Estimates from a network trained on simulations

1. Pm-3m Sc3InN(100) on F-43m NiMnSb(110): ML-r2SCAN+rVV10 (remark: this method failed a lab check) interface separation energy 2.47 J m-2